Values estimated by a neural network for known or invented materials.

Crystal; Theory; Remark; ΔEf [eV atom⁻¹]
glassy Ga0.55B0.45O0.91N0.39; ML-r2SCAN+rVV10; a learned potential made the glass; -1.73